Ti$_{3}$MoIn$_{2}$ in Cmmm was studied in ML-r²SCAN, where its colour CIELAB (L*) equals 79.4.